{"compound": "As3GeKNa4", "space_group": "Pnma", "method": "ML-r2SCAN+rVV10", "hole effective mass [m_0]": 1.1}
{"compound": "C14H9SeOS", "space_group": "P21", "method": "ML-r2SCAN+rVV10", "hole effective mass [m_0]": 6}
{"compound": "Na2Pb3Cl8", "space_group": "C2/m", "method": "ML-r2SCAN+rVV10", "hole effective mass [m_0]": 2.2}
{"compound": "Cl4I2PuRb2", "space_group": "I4/mmm", "method": "ML-r2SCAN+U", "hole effective mass [m_0]": 2.1}
{"compound": "CrO4Se", "space_group": "Cmcm", "method": "ML-r2SCAN+U", "hole effective mass [m_0]": 4}
{"compound": "Nd4TaIr2Rh3O16", "space_group": "I-4m2", "method": "ML-r2SCAN meta-GGA", "hole effective mass [m_0]": 2.9}
{"compound": "NaNO2 (sodium nitrite)", "space_group": "P21/c", "method": "ML-r2SCAN meta-GGA", "hole effective mass [m_0]": 8}
{"compound": "MgIn2O2F4", "space_group": "P42/mnm", "method": "ML-r2SCAN+rVV10, averaged at 300 K", "⟨mh*⟩ [m_0]": 2.2}
{"compound": "O6PTlZr", "space_group": "Fddd", "method": "ML-r2SCAN meta-GGA", "hole effective mass [m_0]": 3}
{"compound": "BInO4Sn", "space_group": "Pnma", "method": "ML-r2SCAN+U", "hole effective mass [m_0]": 1.8}
{"compound": "Ba3CsIrO13RbTa3", "space_group": "Cmcm", "method": "ML-r2SCAN+rVV10", "hole effective mass [m_0]": 3.0}
{"compound": "Sr(AsF6)2 (strontium hexafluoroarsenate)", "space_group": "P-4m2", "method": "ML-r2SCAN+rVV10", "hole effective mass [m_0]": 11}
{"compound": "N4Rb2TcY", "space_group": "Immm", "method": "ML-r2SCAN meta-GGA", "hole effective mass [m_0]": 1.9}
{"compound": "Br4GdNa", "space_group": "P-1", "method": "ML-r2SCAN+rVV10", "hole effective mass [m_0]": 2.4}
{"compound": "C24H16InF6O4", "space_group": "P-1", "method": "ML-r2SCAN+rVV10", "hole effective mass [m_0]": 12}
{"compound": "AlIO6Sr", "space_group": "P312", "method": "ML-r2SCAN meta-GGA", "hole effective mass [m_0]": 9}